{"formula": "NaCaTl6AgCl10", "sg": "P-1, No. 2", "xc": "ML-DFT-HSE06", "predicted band gap [eV]": 3.88}
{"formula": "Cu3Ag3H12Pt3C8S14", "sg": "P-1, No. 2", "xc": "ML-DFT-HSE06", "predicted band gap [eV]": 1.74}
{"formula": "K4Ta3VO12", "sg": "Im-3m, No. 229", "xc": "ML-DFT-HSE06", "predicted band gap [eV]": 2.54}
{"formula": "PuHfTiO6", "sg": "P-1, No. 2", "xc": "ML-DFT-HSE06", "predicted band gap [eV]": 3.18}
{"formula": "Sc7Sn3N2", "sg": "Cmmm, No. 65", "xc": "ML-DFT-HSE06", "predicted band gap [eV]": 0.00}
{"formula": "Be3BiO3Cl3", "sg": "Pnma", "xc": "ML-DFT-HSE06", "predicted band gap [eV]": 5.51}
{"formula": "AgBiS", "sg": "P4_1, No. 76", "xc": "ML-DD-RSH-CAM with spin-orbit coupling", "predicted band gap [eV]": 0.67}
{"formula": "Ca3CdTi8F40", "sg": "Cm, No. 8", "xc": "ML-PBE0", "predicted band gap [eV]": 7.22}
{"formula": "Na2Sr4OF8", "sg": "P4/mmm, No. 123", "xc": "ML-DFT-HSE06", "predicted band gap [eV]": 4.35}
{"formula": "NaGeB6As2P5", "sg": "Cmm2", "xc": "ML-DFT-HSE06", "predicted band gap [eV]": 1.47}
{"formula": "K5TcO4F2", "sg": "Amm2, No. 38", "xc": "ML-DFT-HSE06", "predicted band gap [eV]": 2.68}
{"formula": "Mg3Ag13O3F14", "sg": "I4/mmm, No. 139", "xc": "ML-DFT-HSE06", "predicted band gap [eV]": 0.00}